About these data: all values are estimated by a machine-learned model of the named method and are neither calculated nor measured. Some random noise has been added.

The estimated HSE06 number for the binding energy (neutral pair from neutral constituents, > 0 is attractive) of Hf on Si's site next to Re on Ge's site in zinc-blende SiGe (F-43m, an ordered alloy) is 1.5 eV.
The table lists the estimated r2SCAN best-site segregation energy for one Zn atom in an interstitial position located at the Ge (111)/NiSi2 (fluorite type) boundary (remark: an idealized interface) as -1.2 eV.
In the estimated r2SCAN description of the RuAl (110)/In2O3 (110) (bixbyite structure) stack with F at 11.0 atoms per nm² between the layers (remark: not checked against measurements), the film-substrate work of separation (including relaxation, with the impurity remaining on the surface where it is more stable) is about 1.3 J/m^2.
According to estimated HSE06, the pair binding energy for neutral pair from neutral constituents (energy released on pairing) for a chlorine atom occupying a nitrogen lattice site next to a tungsten atom occupying an aluminum lattice site (Cl_N–W_Al) in AlN equals 0.6 eV.
Estimated binding energy of the added interstitial for an interstitial Co atom trapped by a dopant-vacancy complex of composition PV in silicon (Si) (remark: all defects neutral) (estimated HSE06): 4.36 eV.
Turning to an extra S atom between lattice sites bound to a vacancy with one Sb on neighbouring lattice sites in diamond cubic Si (remark: all defects neutral), the estimated HSE06 incremental interstitial binding energy amounts to 4.2 eV.
At the estimated HSE06 level, the binding energy Eb (positive means attraction) for neutral defects for an Y dopant on a Sn site paired with the Ta interstitial in α-SnO (P4/nmm) is about 0.33 eV.
In the case of F on As's site next to interstitial Ni in cubic BAs (F-43m), the E_bind (neutral defects, positive means attraction) from estimated HSE06 is 2.7 eV.
For a system consisting of the Hf3Si2 (U3Si2 type)/Si (111) interface with interstitial F (remark: an idealized interface), the estimated r2SCAN segregation energy per atom (most stable interface position minus a position inside the semiconductor) is -1.28 eV.
For a defect pair of an Al atom occupying a N lattice site and the Sc interstitial (Al_N–Sc_i) in Si2N2O (disilicon dinitride oxide) (Cmc21), the E_bind for neutral defects (energy cost of separating the pair) expected from estimated HSE06 is 3.6 eV.
For a system consisting of Agᵢ–Na_Si in Si, the estimated HSE06 association energy (> 0 is attractive) for neutral pair from neutral constituents is 3.3 eV.
In the estimated HSE06 description of a complex of substitutional vanadium and substitutional F in diamond cubic Si, the binding energy (positive if they attract) (between neutral defects) is 2.3 eV.
At the estimated r2SCAN level, the interface segregation energy (lowest-energy interface site minus semiconductor bulk site) for substitutional N at an interface site in the ScAg (relaxed from COD 1509537)/Si (110) stack (remark: an idealized interface) is -3.01 eV.
For the complex formed by a Sb-on-Se substitution and an As-on-Se substitution in 2H-WSe2 (P63/mmc), estimated HSE06 gives the binding energy of the complex for neutral defects (energy released on pairing) as 0.12 eV.
